Surrogate-model predictions

- Fm-3m Co2FeGa(111) on C2/m TaAs2(20-1): surrogate r²SCAN+rVV10 work of separation 3.24 J/m^2
- SrTe(100)/Si(111): surrogate r²SCAN+rVV10 work of separation 0.94 J/m^2
- Ti3AlN(111)/Cu(111): surrogate r²SCAN+rVV10 work of separation 3.67 J/m^2
- Ti6O(0001)/TaAs2(10-1): surrogate r²SCAN+rVV10 work of separation 3.31 J/m^2
- LiGa(110)/V3Si(100): surrogate r²SCAN+rVV10 work of separation 2.55 J/m^2
- Fm-3m Pt(110) on I-4 Cu2ZnSnSe4(100): surrogate r²SCAN+rVV10 (remark: this method failed a lab check: work of separation) work of separation 2.46 J/m^2
- TiB2(10-12)/Ag2BaSnS4(001): surrogate r²SCAN+rVV10 (remark: this method failed a lab check: work of separation) work of separation 2.39 J/m^2
- Cu(111)/Ni2In3(01-11): surrogate r²SCAN+rVV10 work of separation 2.4 J/m^2
- CdF2(110)/rhombohedral Ga2O3(01-12): surrogate r²SCAN+rVV10 work of separation 1.31 J/m^2
- Pd(110)/CoSi2(110): surrogate r²SCAN+rVV10 work of separation 4.3 J/m^2
- MnPt(110)/Bi2Ru2O7(111): surrogate r²SCAN+rVV10 work of separation 2.47 J/m^2
- P-3m1 Sc2C(0001) on Pnma SrHfO3(010): surrogate r²SCAN+rVV10 (remark: this method failed a lab check: work of separation) work of separation 1.68 J/m^2